Surrogate-model predictions

ML-estimated HSE06 gives substitutional Sr on the Zn site immediately neighbouring P on the Zn sublattice in InGaZnO4 (space group P2/m) (an ordered alloy) a binding energy for P_Zn(+3) + Sr_Zn(0) → P_Zn–Sr_Zn(+3) of 0.29 eV.
ML-predicted HSE06 predicts that a complex of Li substituting for Al and interstitial Al in θ-Al2O3 (remark: shallow levels aren't counted) has a thermodynamic 0/-1 level above the valence band of 5.9 eV.